{"compound": "Ba₀.₅Pb₀.₅Zr₀.₅Sn₀.₅O₃–lead zirconate heterointerface (substrate: YLuO₃(001))", "method": "an ML model of a dielectric-dependent hybrid + SOC", "remark": "this method failed a lab check", "conduction band offset ΔE_c (positive if lower in Ba₀.₅Pb₀.₅Zr₀.₅Sn₀.₅O₃) [eV]": -0.5}
{"compound": "Ba₀.₅Sr₀.₅HfO₃–LaAl₀.₂₅In₀.₇₅O₃ heterointerface (substrate: BiScO₃(001))", "method": "an ML model of a dielectric-dependent hybrid + SOC", "remark": "this method failed a lab check", "conduction band offset ΔE_c (positive if lower in Ba₀.₅Sr₀.₅HfO₃) [eV]": 0.0}
{"compound": "lead hafnate–potassium niobate heterointerface (substrate: La₀.₅Y₀.₅ScO₃(001))", "method": "an ML model of a dielectric-dependent hybrid + SOC", "remark": "this method failed a lab check", "conduction band offset ΔE_c (positive if lower in PbHfO₃) [eV]": -1.1}
{"compound": "potassium niobate–La₀.₅Bi₀.₅In₀.₅Y₀.₅O₃ heterointerface (substrate: LaScO₃(001))", "method": "an ML model of a dielectric-dependent hybrid + SOC", "remark": "this method failed a lab check", "conduction band offset ΔE_c (positive if lower in KNbO₃) [eV]": 1.9}
{"compound": "lead metastannate–BaZr₀.₇₅Hf₀.₂₅O₃ heterointerface (substrate: LaScO₃(001))", "method": "an ML model of a dielectric-dependent hybrid + SOC", "remark": "this method failed a lab check", "conduction band offset ΔE_c (positive if lower in PbSnO₃) [eV]": 1.5}
{"compound": "AgTa₀.₇₅Nb₀.₂₅O₃–strontium hafnate heterointerface (substrate: KNbO₃(001))", "method": "an ML model of a dielectric-dependent hybrid + SOC", "remark": "this method failed a lab check", "conduction band offset ΔE_c (positive if lower in AgTa₀.₇₅Nb₀.₂₅O₃) [eV]": 2.4}
{"compound": "K₀.₅Ag₀.₅Ta₀.₅Nb₀.₅O₃–Ba₀.₅Ca₀.₅Sn₀.₇₅Ge₀.₂₅O₃ heterointerface (substrate: K₀.₅Ag₀.₅NbO₃(001))", "method": "an ML model of a dielectric-dependent hybrid + SOC", "remark": "this method failed a lab check", "conduction band offset ΔE_c (positive if lower in K₀.₅Ag₀.₅Ta₀.₅Nb₀.₅O₃) [eV]": 0.1}
{"compound": "β-Al₀.₂₅In₀.₂₅Ga₁.₅O₃–β-(Al₀.₆₂₅Ga₀.₃₇₅)₂O₃ heterointerface (substrate: β-Lu₂O₃(010))", "method": "an ML model of a dielectric-dependent hybrid + SOC", "remark": "this method failed a lab check", "conduction band offset ΔE_c (positive if lower in β-Al₀.₂₅In₀.₂₅Ga₁.₅O₃) [eV]": 1.2}
{"compound": "strontium zirconate–lead hafnate heterointerface (substrate: K₀.₅Ag₀.₅TaO₃(001))", "method": "an ML model of a dielectric-dependent hybrid + SOC", "remark": "this method failed a lab check", "conduction band offset ΔE_c (positive if lower in SrZrO₃) [eV]": -1.6}
{"compound": "β-AlIn₀.₂₅Ga₀.₇₅O₃–β-AlGaO₃ heterointerface (substrate: β-Al₀.₇₅Ga₁.₂₅O₃(−201))", "method": "an ML model of a dielectric-dependent hybrid + SOC", "remark": "this method failed a lab check", "conduction band offset ΔE_c (positive if lower in β-AlIn₀.₂₅Ga₀.₇₅O₃) [eV]": 0.2}
{"compound": "β-Ga₂O₃–β-Al₁.₂₅In₀.₅Ga₀.₂₅O₃ heterointerface (substrate: β-Al₀.₅Ga₁.₅O₃(001))", "method": "an ML model of a dielectric-dependent hybrid + SOC", "remark": "this method failed a lab check", "conduction band offset ΔE_c (positive if lower in β-Ga₂O₃) [eV]": 0.4}
{"compound": "strontium hafnate–Ba₀.₅Ca₀.₅Zr₀.₂₅Hf₀.₇₅O₃ heterointerface (substrate: SrZrO₃(001))", "method": "an ML model of a dielectric-dependent hybrid + SOC", "remark": "this method failed a lab check", "conduction band offset ΔE_c (positive if lower in SrHfO₃) [eV]": -0.5}